Approximate values from a learned model for possibly hypothetical materials (not first-principles results)

We ran ML-r²SCAN on Rb₁₂Pu₂ZrGa₂O₁₇ (Cm, #8) and found that its distance to the next valence band of its spin is 0.23 eV.

We ran ML-r2SCAN+U on Li₅MnCu₄PdO₁₀ (P1, #1) and found that its distance to the next valence band of its spin is 0.24 eV.

We ran ML-r2SCAN+U on LiMgNiMoO4 (I-4m2) and found that its distance to the next valence band of its spin is 0.03 eV.

When Gd₂SiBr₂ (P2/c, #13) is calculated with ML-r2SCAN+rVV10, the distance to the next valence band of its spin is 0.00 eV.

When CaCu₂Ge₂O₇ (Pnma, #62) is calculated with ML-r²SCAN, the distance to the next valence band of its spin is 0.00 eV.

We ran ML-r²SCAN on Pb₂PuO₅(OH) (P1, #1) and found that its distance to the next valence band of its spin is 0.27 eV.

We ran ML-r2SCAN+U+rVV10 on CsFr2MnCl5 (I4/mcm) and found that its distance to the next valence band of its spin is 0.00 eV.

We ran ML-r2SCAN+U on Sr₂YCoO₅ (P1̄, #2) and found that its distance to the next valence band of its spin is 0.01 eV.

When Ba₂NpSe₂O₂ (I4/mmm, #139) is calculated with ML-r2SCAN+rVV10, the distance to the next valence band of its spin is 0.05 eV.

When Sr₃Nb₄CrInNi₂O₁₈ (C2, #5) is calculated with ML-r2SCAN+U, the distance to the next valence band of its spin is 0.02 eV.

We ran ML-r2SCAN+rVV10 on K₂RbPuBr₆ (Fm3̄m, #225) and found that its distance to the next valence band of its spin is 0.10 eV.

When Ca₃MgIrO₆ (R3̄c, #167) is calculated with ML-r²SCAN, the distance to the next valence band of its spin is 0.01 eV.

We ran ML-r2SCAN+U on (NH₄)₂RbFeF₆ (Fm3̄m, #225) and found that its distance to the next valence band of its spin is 0.01 eV.

We ran ML-r2SCAN+U on KZnFeF₆ (P3̄1c, #163) and found that its distance to the next valence band of its spin is 0.00 eV.

When K7LaCuBi6Pb3O21 (C2/m) is calculated with ML-r²SCAN, the distance to the next valence band of its spin is 0.32 eV.

When Cs2SrMnCl6 (Fm-3m) is calculated with ML-r2SCAN+U+rVV10, the distance to the next valence band of its spin is 0.01 eV.

We ran ML-r2SCAN+U+rVV10 on ZrVCoI6Br2 (P-31m) and found that its distance to the next valence band of its spin is 0.01 eV.

We ran ML-r2SCAN+U on LiUGeO₅ (C2/c, #15) and found that its distance to the next valence band of its spin is 0.99 eV.

When Y₃CrS₆ (Pnnm, #58) is calculated with ML-r²SCAN, the distance to the next valence band of its spin is 0.02 eV.

When Ga₄Zn₃MoO₁₂ (P2₁/m, #11) is calculated with ML-r²SCAN, the distance to the next valence band of its spin is 0.02 eV.

When RbAgMoBr6 (C2) is calculated with ML-r2SCAN+U+rVV10, the distance to the next valence band of its spin is 0.05 eV.

We ran ML-r2SCAN+U on RbCrN2O7 (P2/c) and found that its distance to the next valence band of its spin is 0.00 eV.

We ran ML-r2SCAN+rVV10 on Rb6MnGa2Ni3Te10 (Fmm2) and found that its distance to the next valence band of its spin is 0.03 eV.

We ran ML-r2SCAN+U on CaFe12O19 (P63/mmc) and found that its distance to the next valence band of its spin is 0.01 eV.

When Li4ZrIrO6 (P-6m2) is calculated with ML-r²SCAN, the distance to the next valence band of its spin is 0.03 eV.

When GdHBr2 (P63/mmc) is calculated with ML-r2SCAN+rVV10, the distance to the next valence band of its spin is 0.18 eV.

When Cd₅Cr₃O(TlO₄)₆ (C2/c, #15) is calculated with ML-r2SCAN+U, the distance to the next valence band of its spin is 0.01 eV.

We ran ML-r2SCAN+U on PbMoSe2O8 (P-1) and found that its distance to the next valence band of its spin is 0.11 eV.

When Cu₂Nb₃VO₁₂ (Pc, #7) is calculated with ML-r2SCAN+U, the distance to the next valence band of its spin is 0.01 eV.

We ran ML-r2SCAN+U on Fe₂(SH)₃Cl (C2/m, #12) and found that its distance to the next valence band of its spin is 0.12 eV.

We ran ML-r2SCAN+rVV10 on K₄CeBi₃Se₈ (P1̄, #2) and found that its distance to the next valence band of its spin is 1.22 eV.

We ran ML-r2SCAN+U on Ca2Cu2FeAlO7 (P1) and found that its distance to the next valence band of its spin is 0.03 eV.